Machine-learning estimates, not calculations

With ML-estimated r2SCAN, we obtain for F migration by the vacancy mechanism in GaP [F-43m] (zinc-blende, on P's site, paired with a vacancy of P, charge +3) a migration barrier of 2.61 eV.

Calculations on Niᵢ migration in zinc-blende ZnSe [No. 216] (q=+2) with ML-predicted r2SCAN yield a migration barrier of 0.54 eV.